Estimated by a model fitted to DFT

GaN, Sn$_{Ga}$-F$_{i}$ by ML-HSE06 hybrid DFT (remark: shallow levels aren't counted) → E(+2/0) - E$_{VBM}$ 0.12 eV